Within ML-r²SCAN+rVV10, AlGa₂H₃F₁₂ [Fdd2] is found to have an estimated aV (lowest direct gap) of -3.53 eV. Within ML-r2SCAN, RaZnCr2O8 [C2/m] is found to have an estimated aV (lowest direct gap) of 0.34 eV. Within ML-r2SCAN, Na2Sb4O7 [C2/c] is found to have an estimated aV (lowest direct gap) of 2.51 eV. Mg₂ZnWN₄ [Pmn2₁] was studied in ML-r2SCAN, where its estimated aV (lowest direct gap) equals -2.83 eV. Rb₂Sb₄S₁₁ [Cc] was studied in ML-r2SCAN, where its estimated aV (lowest direct gap) equals 0.60 eV. Within ML-r2SCAN, Ag₂CdGeSeS₃ [Cm] is found to have an estimated aV (lowest direct gap) of -2.41 eV. CuC₃N₄H₅S [P2₁/c] was studied in ML-r2SCAN, where its estimated aV (lowest direct gap) equals 0.16 eV. GaS₂ [P1̄] was studied in ML-r²SCAN+rVV10, where its estimated aV (lowest direct gap) equals -0.80 eV. SbMo16O44 [P1] was studied in ML-r²SCAN+U, where its estimated aV (lowest direct gap) equals 0.64 eV. Within ML-r²SCAN+U, CuBi₅(AsO₄)₆ [R3] is found to have an estimated aV (lowest direct gap) of -0.73 eV. Within ML-r²SCAN+U+rVV10, Sr₁₅Ni₁₆TaO₄₈ [P1] is found to have an estimated aV (lowest direct gap) of 0.93 eV. BaSrPbO₄ [R3̄m] was studied in ML-r2SCAN, where its estimated aV (lowest direct gap) equals -4.48 eV. ScF₃ [Pnma] was studied in ML-r2SCAN, where its estimated aV (lowest direct gap) equals -3.75 eV. Within ML-r2SCAN, Sr₂RhMnO₈ [P1] is found to have an estimated aV (lowest direct gap) of 0.78 eV. Sr4GeSn [R-3m] was studied in ML-r2SCAN, where its estimated aV (lowest direct gap) equals 0.97 eV.